- Pd₄NiIn(310) slab in No. 12: an ML model of the study of adsorption in HSE06+D4 (starting from r2SCAN's structures) adsorption energy of H by HSE06+D4 -0.75 eV
- MgIn₁₂Sn₃(111) slab in No. 123: ML-r²SCAN adsorption energy of O by r2SCAN -0.02 eV